Machine-learning estimates, not calculations

body-centered tetragonal Pa(101)/orthorhombic Cu2SnTe3(101) by ML-predicted r2SCAN+rVV10 -> ideal work of separation 2.49 J m⁻²
tetragonal NbRu(101)/NaCl-type InTe(110) by ML-predicted r2SCAN+rVV10 -> ideal work of separation 2.35 J m⁻²
Pnma Sb2S3(101) on R-3m CaCN2(01-12) by ML-predicted r2SCAN+rVV10 -> ideal work of separation 0.36 J m⁻²
CdI2-type PdTe2(0001)/orthorhombic Ru5Si3(010) by ML-predicted r2SCAN+rVV10 -> ideal work of separation 1.86 J m⁻²